Crystal; Symmetry; Functional; Smallest principal plasma frequency [eV]
GdSnGa; P-62m; ML-r2SCAN meta-GGA; 1.84
Nb2WMo8; C2/m; ML-r2SCAN meta-GGA; 6.70
La6Ge9Ir7W; R-3m; ML-r2SCAN meta-GGA; 1.58
Y4CoBi2; C2/m; ML-r2SCAN meta-GGA; 1.28